Sn-terminated Ti₂SnC (0001)–Ru (0001) interface by ML-r2SCAN+rVV10 (remark: this method failed a lab check) → work of separation 3.6 J/m2
CaMg₂Sb₂ (0001) with a CoSi₂ (110) overlayer by ML-r2SCAN+rVV10 with HSE06 band edges (remark: this method failed a lab check) → Schottky barrier to the conduction band 0.7 eV
LaW2O7 in I4/mmm, (103) surface by ML-DFT-r2SCAN → surface energy 0.7 J/m2
beryllium zinc indium selenide Be₃Zn₉In₄Se₁₈ in I-42m by ML-DFT-r2SCAN (remark: without LO-TO splitting) → highest Γ-point phonon frequency 504 cm^-1